Estimates, from a fitted model

Columns: ML-estimated band gap [eV]; ML-estimated mean atomic volume [Å³ per atom]; ML-estimated static dielectric constant ε_s; ML-estimated high-frequency dielectric constant; ML-estimated bulk modulus B [gigapascals]
Mg0.12Nb1.88Pb1.83O6.39 (space group No. 227) = 3.22 14.02 102 5.9 109
Ba3.5Dy0.5Bi3 = 0.23 41.0 20.1 11.0 30.3
NaHoCO4 (space group No. 62) = 6.18 12.46 10.3 2.81 82
Ba4Ga2In6Se5O11 = 2.43 20.7 11.0 4.33 67
Si0.98C0.02O2 = 8.70 12.91 4.50 2.31 42.4
Al4.97In0.03AgS8 = 3.29 20.8 8.2 4.89 51
Ge4Nb2O9 = 2.42 14.62 28.1 5.2 40.7
Zn0.89Mn0.11Ga2Se4 = 2.41 24.1 10.0 6.6 47.1
Na2ZnSi2S6 = 3.72 22.2 7.7 4.12 28.5
BaV2SnO7 = 1.96 14.36 13.2 3.91 63
Ag1.03Cu1.97PS4 = 2.44 18.71 9.1 6.9 80
Cs0.97Cu0.03YSrSe3 = 2.93 31.8 10.9 4.76 34.2
SrZrSe3 = 1.23 25.8 42.5 9.0 61
Zn2NaAg3O5 = 1.54 13.77 11.0 6.1 88
H2CBrF = 6.02 14.87 3.71 2.50 7.5
KIn3Se5 = 2.09 30.0 10.7 5.7 20.9